Surrogate-model predictions

- 4H-silicon carbide, In-for-C substitution paired with a Pt-for-Si substitution: ML-HSE06 hybrid DFT binding energy (positive if they attract) (between neutral defects) 1.65 eV
- diamond cubic silicon [Fd-3m, No. 227], B at a substitutional site paired with Be at a substitutional site: ML-estimated HSE06 hybrid DFT binding energy (positive if they attract) (B_Si(-1) + Be_Si(-2) + 2 h⁺ → B_Si–Be_Si(-1)) -0.11 eV